Calculated results with some random noise added

4H-silicon carbide, B_{C}–H_{i} by approximate DFT-HSE06 -> pairing energy (B_{C}^-1 + H_{i}^-1 -> (B_{C}-H_{i})^-2, energy cost of separating the pair) -0.74 eV
monoclinic hafnia, Zr_{Hf}–Li_{i} by approximate DFT-HSE06 (remark: some electrons of Zr_Hf–Li_i(0) may be the host's own) -> pairing energy (neutral defects, energy cost of separating the pair) 0.03 eV
β-Ga2O3 [C2/m], C on O's site next to Zn on Ga's site by approximate DFT-HSE06 -> pairing energy (C_{O}^0 + Zn_{Ga}^-1 -> (C_{O}-Zn_{Ga})^-1, energy cost of separating the pair) -0.23 eV
2H-tungsten disulfide [P63/mmc, No. 194], N_{S}–Nb_{W} by approximate DFT-HSE06 -> pairing energy (neutral defects, energy cost of separating the pair) 0.39 eV
diamond cubic Si [Fd-3m], Pt on Si's site next to interstitial H by approximate DFT-HSE06 -> pairing energy (Pt_{Si}^0 + H_{i}^-1 -> (Pt_{Si}-H_{i})^-1, energy cost of separating the pair) 1.74 eV
sapphire (aluminum oxide), Ca_{Al}–Zr_{Al} by approximate DFT-HSE06 -> pairing energy (Ca_{Al}^-1 + Zr_{Al}^+1 -> (Ca_{Al}-Zr_{Al})^0, energy cost of separating the pair) 0.95 eV
CaF2 [Fm-3m], Na on Ca's site next to a vacancy of F by approximate DFT-HSE06 -> pairing energy (Na_{Ca}^0 + V_{F}^+1 -> (Na_{Ca}-V_{F})^+1, energy cost of separating the pair) -0.03 eV
beta-Si3N4 [P63/m], Al on Si's site next to O on N's site by approximate DFT-HSE06 -> pairing energy (Al_{Si}^-1 + O_{N}^+1 -> (Al_{Si}-O_{N})^0, energy cost of separating the pair) 1.06 eV
hafnon (hafnium silicate), N_{O}–P_{Si} by approximate DFT-HSE06 (remark: N_O–P_Si(+5) may not be converged) -> pairing energy (N_{O}^+4 + P_{Si}^+1 -> (N_{O}-P_{Si})^+5, energy cost of separating the pair) -0.64 eV
HZO (HfZrO4) [Pc, No. 7], La_{Zr}–Ti_{Hf}, ordered alloy structure by approximate DFT-HSE06 -> pairing energy (neutral defects, energy cost of separating the pair) 0.05 eV
wurtzite gallium nitride [P63mc, No. 186], Mn_{Ga}–Ga_{i} by approximate DFT-HSE06 (remark: Mn_Ga–Ga_i(+1) has rearranged away from the named sites) -> pairing energy (n-type limit, E_F = E_c, energy cost of separating the pair) 1.87 eV
zinc-blende cadmium telluride [F-43m, No. 216], Ag_{Cd}–V_{Te} by approximate DFT-HSE06 -> pairing energy (n-type limit, E_F = E_c, energy cost of separating the pair) 0.11 eV